Formula & Space group & Case & Method & Remark & Result \\
\hline
amorphous Co–Hf–Y (83 at.% Co, 10 at.% Hf and 7 at.% Y) & - & - & ML-r2SCAN & a learned potential made the glass; the modulus is about 15% above a fully relaxed glass's & Young's modulus 129 GPa \\
amorphous Fe–Nb–Zr (67 at.% Fe, 18 at.% Nb and 15 at.% Zr) & - & - & ML-r2SCAN & a learned potential made the glass & density 7.72 g/cm³ \\
ZnS(100) (F-43m)/BaSnO₃(100) (Pm-3m) interface & - & - & ML-r²SCAN+rVV10 & this method failed a lab check & work of separation 1.31 J/m² \\
Ba₂La₂O₅ & No. 164 & - & ML-r2SCAN & - & estimated band gap 3.35 eV \\
NbCr2 on Si(111) & - & - & ML-r2SCAN & - & interface energy 0.31 J/m² \\
HfSc3Fe6Al2 & Cm & - & ML-r2SCAN & - & bulk modulus 111 GPa \\
Rh(001) on TiSi-ended Ti5Si3(0001) (Mn5Si3 structure) & - & - & ML-r²SCAN+rVV10 & this method failed a lab check & work of separation 5.47 J/m² \\
Mg₀.₃₁₂₅Zn₀.₆₈₇₅S₀.₃₁₂₅Se₀.₆₈₇₅/Al₀.₃₁₂₅Ga₀.₆₈₇₅P₀.₆₈₇₅Sb₀.₃₁₂₅ heterostructure, (001) orientation, at the in-plane lattice constant of Si₀.₃₁₂₅Ge₀.₆₈₇₅ & - & - & ML-HSE06+SOC & this method failed a lab check & electron barrier from the first layer into the second 0.14 eV \\
Ag₂AuRbS₂ & No. 12 & (110)-oriented surface & ML-r²SCAN+rVV10 & - & surface energy 0.41 J/m² \\
C₁₆H₁₇AlBrNS & No. 2 & - & ML-DD-r²SCANH with spin-orbit coupling & - & estimated band gap 4.83 eV \\
Co₂Si(100) (Pnma) contact to LiO(11-20) (P6₃/mmc) & - & - & ML-r²SCAN+rVV10 with HSE06 band edges & this method failed a lab check & electron barrier 1.91 eV \\
CoCr₃Li₆O₁₀V & No. 33 & - & ML-r²SCAN+U and HSE06 & - & electronic permittivity 4.15 \\
Ga₄Ir₂Ru & No. 139 & - & ML-r2SCAN & - & bulk modulus 199 GPa \\
I₄Rb₆Se & No. 167 & - & ML-HSE06 & - & estimated band gap 2.76 eV \\
V₂AlC on top of Ge(111) & - & - & ML-r²SCAN with HSE06 band edges & this method failed a lab check & electron barrier 0.56 eV \\
In₂La₉Sn & No. 123 & (110)-oriented surface & ML-r2SCAN & - & surface energy 0.87 J/m² \\
CuSn2O2 & R-3m & (01-12) surface & ML-r2SCAN & - & work function 4.17 eV \\
Co in Ti at 450 K & - & - & ML-r2SCAN & - & free energy of segregation to grain boundaries -0.66 eV \\
AsBiTi₂Zr₂ & No. 107 & - & ML-r2SCAN & - & formation energy -0.73 eV per atom \\
ZnAg4Hg2Se2I4Cl2 & P1 & - & ML-r²SCAN+rVV10 & - & hole mass 1.35 m_e \\
CaGe₂MgO₆ & No. 15 & point defect Sb_Ge & ML-r²SCAN with HSE06 band edges & further charges may be stable & transition level above valence band (0/-1) 3.75 eV \\
solid solution of mercury in nickel at a temperature of 400 K & - & - & ML-r2SCAN & - & free energy of segregation to grain boundaries -0.83 eV \\
LaNbO₆RaSr & No. 4 & - & ML-r²SCAN+rVV10 & - & formation energy -3.34 eV per atom \\
As₉Ga₃Ge₆In₅Mn & No. 8 & (010)-oriented surface & ML-r2SCAN & - & work function 4.82 eV \\